# Properties predicted by machine learning (not calculations)

Calculations on the (103) surface plane of pirquitasite (Ag2ZnSnS4) [#82] with ML-r2SCAN+rVV10 yield an E_surf of 0.68 J m⁻².
Calculations on a Zn2MnO4(110) slab [#55] with ML-r²SCAN yield an E_surf of 1.16 J m⁻².
Calculations on the (110) surface of LiScNiGe [F-43m] with ML-r²SCAN yield an E_surf of 1.38 J m⁻².
Calculations on a LiAu3Ga3(01-12) slab [#148] with ML-r²SCAN yield an E_surf of 0.75 J m⁻².